Surrogate-model predictions

When the Nb<sub>2</sub>Se(001)/monoclinic HfO<sub>2</sub>(10-1) interface is calculated with ML-r2SCAN+rVV10 (remark: this method failed a lab check: work of separation), the W<sub>sep</sub> is 1.11 J m-2.

When I4/mcm Hf2Si(001) on P42/mnm RuO2(110) is calculated with ML-r2SCAN+rVV10, the W<sub>sep</sub> is 5.67 J m-2.

We ran ML-r2SCAN+rVV10 on the ZrSiSe(001)/tetragonal ZrO<sub>2</sub>(001) interface (remark: this method failed a lab check: work of separation) and found that its W<sub>sep</sub> is 1.23 J m-2.

When the Sc<sub>5</sub>Ge<sub>3</sub>(10-10)/Hf(10-11) interface is calculated with ML-r2SCAN+rVV10, the W<sub>sep</sub> is 3.18 J m-2.

When the TiSi(001)/PdSi(101) interface is calculated with ML-r2SCAN+rVV10, the W<sub>sep</sub> is 2.47 J m-2.

We ran ML-r2SCAN+rVV10 on the MnAs(10-10)/ZrTe<sub>5</sub>(010) interface and found that its W<sub>sep</sub> is 0.29 J m-2.

When the MgPd(100)/Nb<sub>4</sub>N<sub>5</sub>(100) interface is calculated with ML-r2SCAN+rVV10, the W<sub>sep</sub> is 2.29 J m-2.

We ran ML-r2SCAN+rVV10 on the ZrN(100)/SrO(100) interface (remark: this method failed a lab check: work of separation) and found that its W<sub>sep</sub> is 0.93 J m-2.

We ran ML-r2SCAN+rVV10 on the InGaSb<sub>2</sub>(100) [zincblende (110)]/MgAl<sub>2</sub>O<sub>4</sub>(110) interface and found that its W<sub>sep</sub> is 0.59 J m-2.

We ran ML-r2SCAN+rVV10 on the IrO<sub>2</sub>(110)/Zr(10-10) interface and found that its W<sub>sep</sub> is 6.3 J m-2.

We ran ML-r2SCAN+rVV10 on the TiAl(001)/Cu<sub>2</sub>CdSiTe<sub>4</sub>(001) interface (remark: this method failed a lab check: work of separation) and found that its W<sub>sep</sub> is 2.64 J m-2.

We ran ML-r2SCAN+rVV10 on the RuAl<sub>2</sub>(001)/Sc<sub>2</sub>Se<sub>3</sub>(001) interface and found that its W<sub>sep</sub> is 1.14 J m-2.

When the Sb<sub>2</sub>Te(0001)/Sn(110) interface is calculated with ML-r2SCAN+rVV10, the W<sub>sep</sub> is 0.55 J m-2.

We ran ML-r2SCAN+rVV10 on the WC(10-10)/Mn<sub>3</sub>Ga(001) interface and found that its W<sub>sep</sub> is 4.4 J m-2.

When the TiO(20-1)/ZnSe(100) interface is calculated with ML-r2SCAN+rVV10 (remark: this method failed a lab check: work of separation), the W<sub>sep</sub> is 1.16 J m-2.

When the NdHg(110)/LaGa<sub>2</sub>(0001) interface is calculated with ML-r2SCAN+rVV10, the W<sub>sep</sub> is 2.09 J m-2.

We ran ML-r2SCAN+rVV10 on the Nb(110)/InTe(111) interface and found that its W<sub>sep</sub> is 2.32 J m-2.

We ran ML-r2SCAN+rVV10 on P63/mmc Ru2B3(10-11) on P4/mmm FePt(001) and found that its W<sub>sep</sub> is 5.08 J m-2.

When the Cd(10-11)/Sr<sub>2</sub>Nb<sub>5</sub>O<sub>9</sub>(001) interface is calculated with ML-r2SCAN+rVV10, the W<sub>sep</sub> is 0.96 J m-2.

We ran ML-r2SCAN+rVV10 on the YPd<sub>3</sub>(100)/ThOS(001) interface (remark: this method failed a lab check: work of separation) and found that its W<sub>sep</sub> is 1.71 J m-2.

We ran ML-r2SCAN+rVV10 on the Ni<sub>2</sub>Ge(100)/ThSe(100) interface and found that its W<sub>sep</sub> is 2.13 J m-2.

We ran ML-r2SCAN+rVV10 on the Ag(100)/LiTl(110) interface and found that its W<sub>sep</sub> is 1.68 J m-2.

When the MgAg(110)/Pd(100) interface is calculated with ML-r2SCAN+rVV10, the W<sub>sep</sub> is 3.8 J m-2.

We ran ML-r2SCAN+rVV10 on the ScPt<sub>3</sub>(100)/YSi(001) interface and found that its W<sub>sep</sub> is 3.64 J m-2.